Estimated by a model fitted to DFT

Si, vacancy-assisted Sn on Si sites (with V_Si) carrying total charge -2, diamond-cubic | ML-predicted r2SCAN | rate-limiting migration barrier: 1.59 eV
4H-SiC, Au_C-P_C pair | ML-predicted HSE06 | energy lowering upon pairing, Au_C(+1) + P_C(+1) → Au_C–P_C(+2): -0.21 eV
α-Al2O3, Se on the O sublattice directly beside Ca occupying one Al site | estimated HSE06 | complex binding energy with E_F at the valence band's top: 2.04 eV
wurtzite ZnO (space group P63mc), substitutional Ta on the Zn sublattice beside a Fe atom occupying a Zn site | surrogate HSE06 (remark: shallow levels aren't counted) | transition level above valence band (+2/+1): 2.24 eV